Co2Sr in Fd-3m, no. 227 by ML-r²SCAN → plasma frequency 3.5 eV
Bi2O5Se in Aem2, no. 39 by ML-r²SCAN → electronic permittivity by r2SCAN 4.7
fcc copper, single molybdenum impurity atom by ML-r²SCAN → heat of solution from its element 2.0 eV
Pmc21 InGaN2(010) [wurtzite (10-10)] on P63/mmc MoTe2(0001), fit 2 by ML-r²SCAN+rVV10 (remark: this method failed a lab check) → work of separation 0.5 J/m²
amorphous Sn60Zn29Si11 oxide by ML-r²SCAN (remark: a learned potential made the glass) → static dielectric constant 13
Zn4BaGe3(210) slab in P4/mmm, no. 123 by ML-r²SCAN → work function 3.7 eV
film of ZrCr2 on α-Ga2O3(11-20) by ML-r²SCAN → interface energy -3.6 J/m²
amorphous SiO2/HfO2 with an oxide layer of 50% Ce and 50% Ti by ML-r²SCAN (remark: a learned potential made the glass; this method failed a lab check; the HfO2 is largely crystalline) → threshold shift -0.39 V
Sb2Te5P2O4 in C2/m, no. 12 by ML-PBEsol + SOC → resistivity at 300 K 57 μΩ cm
Sr8AuN2 in C2/m by ML-r²SCAN → resistivity at 300 K 36 μΩ cm
In0.6875Al0.3125As/In0.125Al0.875As0.9375P0.0625 on GaP0.625Sb0.375(001) by ML-HSE06 + SOC (remark: this method failed a lab check) → electron barrier from the first layer into the second 0.4 eV
Al3GaAg4Y2 in R3m, no. 160 by ML-r²SCAN → plasma frequency 5.2 eV
CrV2TiS2O10 in Cmcm, no. 63 by ML-r²SCAN → energy of formation -2.1 eV per atom
Sc3PtO in Imma, (211) surface by ML-r²SCAN → surface energy 1.6 J/m²
lead(II) oxide (PbO) in P4/nmm, no. 129, In replacing Pb by ML-HSE06 (remark: further charges may be stable) → transition level above valence band (+1/0) 1.0 eV
GaSb covered by a-Al0.9Hf0.1O1.55 by ML-r²SCAN with hybrid band edges (remark: a learned potential made the glass; this method failed a lab check) → electron barrier 2.4 eV
crystalline Rh3Mo on amorphous ZrO2 by ML-r²SCAN (remark: a learned potential made the glass) → unrelaxed work of separation 2.2 J/m²
KTi2NbN4 in P21/m by ML-r²SCAN, quasi-harmonic to first order → mean linear thermal expansion at 300 K by r2SCAN 10 10⁻⁶/K
Ni2CeGe2 in I4/mmm, no. 139 by ML-r²SCAN → energy of formation -0.7 eV per atom
Ir(001) deposited on MoSi2(101) by ML-r²SCAN+rVV10 (remark: this method failed a lab check) → work of separation 5.2 J/m²
K2Al2Sn3O10·2H2O in Fdd2, no. 43 by ML-r²SCAN → energy of formation -2.0 eV per atom
MgAsAl2(110) slab in P4/mmm, no. 123 by ML-r²SCAN+rVV10 → surface energy 0.6 J/m²
Sn2In3IrBi3 in P-62m, no. 189 by ML-r²SCAN → shear modulus 14 GPa
YAsSe3 in Pnma by ML-r²SCAN+rVV10 → shear modulus 18 GPa
Cu(111) deposited on C49-structured TiSi2(111) by ML-r²SCAN+rVV10 (remark: this method failed a lab check) → work of separation 2.8 J/m²
Mn2CuTe9Pd6 in P-43m, no. 215 by ML-r²SCAN → shear modulus 14 GPa
interface of Mg0.375Hg0.625Te with CdTe, (001) orientation, at the in-plane lattice constant of In0.875Al0.125As by ML-HSE06 + SOC (remark: this method failed a lab check) → hole barrier from the first layer into the second 0.1 eV
Zn3Pt4Al in Pmma, no. 51 by ML-r²SCAN → energy of formation -0.7 eV per atom
Mn2CaO9 in C2/m, no. 12 by ML-r²SCAN+rVV10 (remark: without LO-TO splitting) → top optical phonon 1472 cm⁻¹
amorphous Y2O3-doped SiO2 (11.1 mol% Y2O3) by ML-r²SCAN with HSE06's shift (remark: a learned potential made the glass; this method failed a lab check) → predicted Tauc gap 6.7 eV
Fe4Os3Ir9 in Pmc21, (011) surface by ML-r²SCAN → work function 4.9 eV
Zr3N2H in P6_3/mmc, no. 194 by ML-r²SCAN → predicted band gap 0.0 eV